Surrogate-model predictions

compound; functional; remark; W_sep [J m⁻²]
Im-3 IrP3(100) on Fm-3m NaCl(100); ML-predicted r2SCAN+rVV10; -; 0.26
AlInP2(100) [zincblende (110)]/cubic gallium nitride (110); ML-predicted r2SCAN+rVV10; -; 1.85
Fm-3m Cu(110) on Im-3m V(111); ML-predicted r2SCAN+rVV10; -; 4.37
SrTl(100)/chromium aluminum carbide (0001); ML-predicted r2SCAN+rVV10; -; 2.65
magnesium antimonate (100)/Te2SO7(010); ML-predicted r2SCAN+rVV10; -; 0.34
P63/mmc NbSe2(0001) on R-3c InBO3(10-14); ML-predicted r2SCAN+rVV10; this method failed a lab check: work of separation; 0.36
Ti3O(0001)/B13C2(01-12); ML-predicted r2SCAN+rVV10; -; 6.5
Nb4AlC3(0001)/molybdenum(110); ML-predicted r2SCAN+rVV10; -; 5.01
Cmcm Fe3Al2Si4(001) on P63mc ZnS(10-10) [4H polytype]; ML-predicted r2SCAN+rVV10; this method failed a lab check: work of separation; 1.55
LaCd(100)/yttrium dodecaboride (100); ML-predicted r2SCAN+rVV10; -; 3.41
SmRh(100)/silver hexafluoroantimonate (100); ML-predicted r2SCAN+rVV10; this method failed a lab check: work of separation; 4.76
ScNi2(111)/tungsten carbide (11-20); ML-predicted r2SCAN+rVV10; -; 4.32
P63/mmc Ti(10-11) on Pm-3m SrTiO3(110); ML-predicted r2SCAN+rVV10; this method failed a lab check: work of separation; 2.86
ScPt(111)/Nb5N6(0001); ML-predicted r2SCAN+rVV10; -; 3.31
titanium monosilicide (110)/barium hexafluorogermanate (01-12); ML-predicted r2SCAN+rVV10; this method failed a lab check: work of separation; 0.98
P2/c ScTaO4(110) on P21/m ZrS3(001); ML-predicted r2SCAN+rVV10; -; 0.38
LuRh2(110)/cobalt monosilicide (110); ML-predicted r2SCAN+rVV10; -; 4.15
film of CuAu(101) on magnesium titanate (10−14); ML-predicted r2SCAN+rVV10; this method failed a lab check: a work of adhesion's change between two substrates; 0.78
LuMg(100)/copper monotelluride (001); ML-predicted r2SCAN+rVV10; -; 2.22
tungsten mononitride (0001)/erbium oxyselenide (0001); ML-predicted r2SCAN+rVV10; this method failed a lab check: work of separation; 2.51
I-4 Ti3Ge(110) on P-3m1 MgBe2N2(0001); ML-predicted r2SCAN+rVV10; this method failed a lab check: work of separation; 1.51
palladium(111)/gallium borate (10-11); ML-predicted r2SCAN+rVV10; this method failed a lab check: work of separation; 0.96
samarium(0001)/indium monoselenide (0001) (P63/mmc); ML-predicted r2SCAN+rVV10; this method failed a lab check: work of separation; 2.07
vanadium dihydride (111)/Ba5Nb4O15(0001); ML-predicted r2SCAN+rVV10; this method failed a lab check: work of separation; 0.47
Ag3Sn(001)/barium trisulfide (100); ML-predicted r2SCAN+rVV10; this method failed a lab check: work of separation; 0.69
ZrRh3(111)/copper cadmium tin sulfide (103); ML-predicted r2SCAN+rVV10; this method failed a lab check: work of separation; 2.63
lead(110)/tantalum trisulfide (10-2); ML-predicted r2SCAN+rVV10; -; 0.45
fcc cobalt(111)/iridium trifluoride (0001); ML-predicted r2SCAN+rVV10; this method failed a lab check: work of separation; 2.06
Fm-3m YH2(110) on P6/mmm HfB2(10-11); ML-predicted r2SCAN+rVV10; -; 2.01
tantalum(100)/barium hexafluorostannate (10-10); ML-predicted r2SCAN+rVV10; this method failed a lab check: work of separation; 2.25
palladium diarsenide (110)/rubidium bromide (110); ML-predicted r2SCAN+rVV10; this method failed a lab check: work of separation; 0.35
niobium(100)/PtSn(10-11); ML-predicted r2SCAN+rVV10; -; 4.04